| formula | space group | theory | result |
|---|---|---|---|
| ZnNi$_{14}$Ru | Amm2 | ML-r2SCAN | g(E$_F$) 1.07 per eV per atom |
| PaMgN$_2$ | I4$_1$/amd | ML-r2SCAN | absorptive part of the interband relative permittivity at 0.5 eV 13.6 |